Estimates, from a fitted model

Each compound, then its ML-estimated dielectric constant
SnOs<sub>3</sub>Se<sub>7</sub> 16.3
KLa2NbO6 21.6
K<sub>3</sub>Si<sub>3</sub>N<sub>5</sub> 9.5
Nd<sub>0.95</sub>La<sub>0.05</sub>AlO<sub>3</sub> 22.3
Cr<sub>2</sub>PdO<sub>4</sub> 10.6
Mn0.06Zn0.94Te 10.4
MgO<sub>3</sub>Ru<sub>0.74</sub>Zr<sub>0.26</sub> 21.7
TbGa<sub>0.1</sub>Fe<sub>0.9</sub>O<sub>3</sub> (Pnma) 25.3